Machine-learning estimates for materials that may not exist.

We ran ML-DFT-r2SCAN on Sn2Pt3Ca [P6/mmm, no. 191] and found that its colour CIELAB (L*) is 79.4.

When Be2Ca6N [Fm-3m, no. 225] is calculated with ML-DFT-r2SCAN, the interband ε2 (0.75 eV) is 21.0.

We ran ML-DFT-r2SCAN on BiSc6P2Te3 [C2/m, no. 12] and found that its elastic constant (C11) is 140 GPa.

When rhombohedral KLaO2(0001)/triclinic HfZrO4(001) [baddeleyite (001)] is calculated with ML-r2SCAN+rVV10, the interface dipole is -1.25 eV.